| Compound | Symmetry | Functional | Wavelength (dip in reflectance) [nm] |
|---|---|---|---|
| tetragonal La$_{2}$Pd$_{5}$Sb | I4/mmm | ML-DFT (r2SCAN) | 478 |